Surrogate-model predictions

At the ML-estimated r²SCAN+rVV10 level, Pmmn CuTe(001) on P42/mnm ZnF2(110) (remark: this method failed a lab check: work of separation) shows a separation work of 0.27 J m⁻². At the ML-estimated r²SCAN+rVV10 level, Ir₂P(110) deposited on NiB(111) shows a separation work of 3.32 J m⁻².